Compound & Space group & Method & Result \\
\hline
GeSe & #62 & ML-r2SCAN+rVV10 & average linear thermal expansion coefficient at 300 K 11.5 ppm/K \\
Sc4Fe3Co11B5 & P4/mbm & ML-r2SCAN, quasi-harmonic to first order & r2SCAN-calculated average linear thermal expansivity at T = 300 K 9.0 ppm/K \\
Zr$_{2}$Ru$_{6}$Zn & #225 & ML-r2SCAN, quasi-harmonic to first order & r2SCAN-calculated average linear thermal expansivity at T = 300 K 8.4 ppm/K \\
CuMnSnSe4 & Imma & ML-r2SCAN, quasi-harmonic to first order & r2SCAN-calculated average linear thermal expansivity at T = 300 K 12.5 ppm/K \\
Ag$_{2}$NiSnO$_{4}$ & #10 & ML-r2SCAN, quasi-harmonic to first order & r2SCAN-calculated average linear thermal expansivity at T = 300 K 6.7 ppm/K \\
GaSc$_{2}$V$_{3}$O$_{12}$ & #5 & ML-r2SCAN, quasi-harmonic to first order & r2SCAN-calculated average linear thermal expansivity at T = 300 K 5.5 ppm/K \\
C$_{7}$H$_{6}$N$_{2}$O$_{8}$ & #5 & ML-r2SCAN, quasi-harmonic to first order & r2SCAN-calculated average linear thermal expansivity at T = 300 K 20.3 ppm/K \\
Zn3CdHgS5 & I4/m & ML-r2SCAN, quasi-harmonic to first order & r2SCAN-calculated average linear thermal expansivity at T = 300 K 6.7 ppm/K \\
Ca2MnO4 & I-4 & ML-r2SCAN+U & average linear thermal expansion coefficient at 300 K 9.6 ppm/K \\
LuZr$_{2}$C$_{2}$N & #156 & ML-r2SCAN & average linear thermal expansion coefficient at 300 K 6.5 ppm/K \\
ThSc2Pd7Pt56 & I4/mmm & ML-r2SCAN, quasi-harmonic to first order & r2SCAN-calculated average linear thermal expansivity at T = 300 K 8.9 ppm/K \\
AlNbO4 & Pbcn & ML-r2SCAN & average linear thermal expansion coefficient at 300 K 5.7 ppm/K \\
Ni$_{3}$Nb$_{2}$O & #213 & ML-r2SCAN, quasi-harmonic to first order & r2SCAN-calculated average linear thermal expansivity at T = 300 K 8.7 ppm/K \\
Co$_{16}$Cu$_{8}$Ru$_{3}$S$_{24}$ & #143 & ML-r2SCAN, quasi-harmonic to first order & r2SCAN-calculated average linear thermal expansivity at T = 300 K 8.9 ppm/K \\
NaLiTlFeF$_{6}$ & #216 & ML-r2SCAN, quasi-harmonic to first order & r2SCAN-calculated average linear thermal expansivity at T = 300 K 36.2 ppm/K \\
Co7IrSn16 & Fm-3m & ML-r2SCAN & average linear thermal expansion coefficient at 300 K 12.9 ppm/K \\
CoPd$_{2}$Be$_{3}$ & #164 & ML-r2SCAN & average linear thermal expansion coefficient at 300 K 9.9 ppm/K \\
Sc$_{3}$In$_{5}$O$_{12}$ & #230 & ML-r2SCAN, quasi-harmonic to first order & r2SCAN-calculated average linear thermal expansivity at T = 300 K 11.6 ppm/K \\
Be$_{3}$CdTe$_{4}$ & #115 & ML-r2SCAN+rVV10, quasi-harmonic to first order & r2SCAN-calculated average linear thermal expansivity at T = 300 K 8.1 ppm/K \\
SrPd$_{2}$Zn$_{2}$ & #139 & ML-r2SCAN & average linear thermal expansion coefficient at 300 K 15.7 ppm/K \\
Cr5S4 & I4/m & ML-r2SCAN+rVV10, quasi-harmonic to first order & r2SCAN-calculated average linear thermal expansivity at T = 300 K 14.6 ppm/K \\
Mo3Ga & Pm-3n & ML-r2SCAN & average linear thermal expansion coefficient at 300 K 6.1 ppm/K \\
EuCoC2 & No. 129 & ML-r2SCAN, quasi-harmonic to first order & r2SCAN-calculated average linear thermal expansivity at T = 300 K 9.0 ppm/K \\
BaLaAlO$_{4}$ & #19 & ML-r2SCAN & average linear thermal expansion coefficient at 300 K 10.7 ppm/K \\